Estimates, from a fitted model

Columns: ML-estimated cell parameter c [Å]; ML-estimated linear expansion coefficient [10⁻⁶/K]; ML-estimated room-temperature thermal conductivity [W/(m K)]; ML-estimated Debye temperature θ_D [K]
Dy3In4Co29B10 [P4/nmm] | 7.65 10.9 11 429
SrLa2ZnS5 [I4/mcm] | 13.87 15.8 1.0 292
Ba5Pb3 [I4/mcm] | 15.11 20.1 0.69 129
Ba4Mn2NiO9 [P321] | 11.68 12.4 1.4 346
ErFe2Ga2 [I4/mmm] | 9.29 13.8 10 307
BaV2Zn3H2S10 [R-3m] | 15.31 13.6 1.1 258
silicon monofluoride [P-3m1] | 7.90 20.6 6.1 337
HfGaRu [P63/mmc] | 5.95 9.4 8 318
Rb4CdAs2 [R-3m] | 30.45 30.3 1.0 137
La1.4Sr0.8Ca0.8Mn1.94Fe0.06O7 [I4/mmm] | 15.72 11.1 3.6 465
SmAl2Zn2 [I4/mmm] | 11.51 15.1 40 377
SmAg0.9Mg0.1Pb [P63mc] | 7.15 16.0 3.2 205
GdFe4Ni [P6/mmm] | 4.223 11.4 15 348
NdNiPO [R-3m] | 12.16 12.3 5.6 316
Pr2Ge2S [P4/mbm] | 7.35 12.6 6.4 305
K0.95Ni2S0.6Se1.4 [I4/mmm] | 14.78 27.4 2.6 218